Estimates from a network trained on simulations for known or invented materials (not first-principles results):

NiTl2Te4 (R-3m) by ML-r²SCAN+rVV10 => ΔE_f -0.14 eV per atom
BaLaYAg3 (01-12) surface (P3m1) by ML-r²SCAN => E_vac − E_F 2.75 eV
Ca2Mn3Ga4Si (P-4m2) by ML-r²SCAN => predicted bandgap 0.00 eV
CuFeS (Cmme) by ML-HSEsol => predicted bandgap 0.64 eV